Estimated by a model fitted to DFT

At the ML-predicted r2SCAN+rVV10 level, Fm-3m LiBr(100) on top of Fm-3m BaTe(100) shows a work of separation of 0.27 J/m².
According to ML-predicted r2SCAN+rVV10, P-3m1 Sm2O2S(01-11) on top of Fd-3m Si(100) has a work of separation of 1.33 J/m².
At the ML-predicted r2SCAN+rVV10 level, P-3m1 Ta2C(0001) on top of P-3m1 Tm2O2S(0001) (remark: this method failed a lab check: work of separation) shows a work of separation of 2.75 J/m².
At the ML-predicted r2SCAN+rVV10 level, P6422 TaSi2(10-11) on top of Pm-3m TmIn3(100) shows a work of separation of 2.36 J/m².
At the ML-predicted r2SCAN+rVV10 level, the Mo2B(101) (CuAl2 type)/Pt3Sn(111) interface (remark: this method has passed no lab check, and failed one on pairs that react) shows a work of separation of 3.94 J/m².
At the ML-predicted r2SCAN+rVV10 level, the HfSiO4(101) (zircon type)/Cu3Au(111) interface (remark: this method failed a lab check: a work of adhesion's change between two substrates) shows a work of separation of 1.06 J/m².
At the ML-predicted r2SCAN+rVV10 level, Pm-3m TbZn(110) on top of Pnma ZrPtGe(001) shows a work of separation of 3.12 J/m².
According to ML-predicted r2SCAN+rVV10, P21/m MoTe2(001) on P6/mmm ZrB2(0001) has a work of separation of 2.14 J/m².